Neural-network predictions for materials that may not exist (not calculations).

With ML-DFT-r2SCAN, we obtain for V5Zn18Cu3SiMo2Rh (space group P21/m) a modulus of elasticity in shear of 63 GPa.

With ML-r2SCAN+rVV10 with HSE06 band edges, we obtain for the In₂O₃ (110)/tetragonal HfO₂ (001) interface a VBM of In₂O₃ relative to HfO₂ of 0.3 eV.

With ML-DFT-r2SCAN, we obtain for Zr₂N₂Te (space group Immm) a hole effective mass of 0.4 m0.

Calculations on the (201) surface of W2Tc2O13 (space group C2) (from the bulk band edges) with ML-DFT-HSE06 yield an IP of 9.6 eV.

Calculations on amorphous zirconium aluminum calcium oxide (Al/(Zr+Al+Ca) = 0.28, Ca/(Zr+Al+Ca) = 0.07) with ML-r2SCAN+rVV10 (remark: a learned potential made the glass) yield a dens. of 4.8 g/cm^3.

Calculations on the (0 3 1) surface of TiPt₅Cu₃ (space group Pmmm) with ML-DFT-r2SCAN yield a work function φ of 5.1 eV.

With ML-r2SCAN+D3, we obtain for a-Ga–Sb–S (34 at.% Ga, 17 at.% Sb and 49 at.% S) (remark: a learned potential made the glass) an energy of formation per atom of -0.5 eV atom⁻¹.

Calculations on Rb₂UMoCl₂O₆ (space group P2₁/m) with ML-DFT-r2SCAN yield a static ε_r of 8.

Calculations on a-Hf–Si–S (33 at.% Hf, 37 at.% Si and 30 at.% S) with ML-r2SCAN+rVV10 (remark: a learned potential made the glass) yield a Young's modulus (Y) of 91 GPa.

With ML-DFT-r2SCAN, we obtain for Pd in the Al matrix (T = 900 K) an intergranular segregation free energy of -0.4 eV.

With ML-r2SCAN+rVV10 with HSE06 band edges, we obtain for ML h-BN/Sn (101) (remark: this method failed a lab check) a Schottky barrier height for electrons of 2.8 eV.

Calculations on CaMg₇Te₈ (space group P3m1) with ML-DFT-HSE06 yield an optical dielectric constant of 4.9.

With ML-DFT-r2SCAN, we obtain for Fe4Co3Ir (space group Im-3m) a modulus of elasticity in shear of 106 GPa.

Calculations on GaTa on amorphous SiO2 with ML-DFT-r2SCAN (remark: a learned potential made the glass) yield a rigid work of separation of 0.4 J m⁻².

With ML-r2SCAN+rVV10, we obtain for ML GaSe/RuO₂ (110) an unrelaxed W_sep of 0.4 J m⁻².

Calculations on the (1 1 1) surface of Ba₂Mn₂O₅ (space group C2) with ML-DFT-r2SCAN yield a surface energy of 0.9 J m⁻².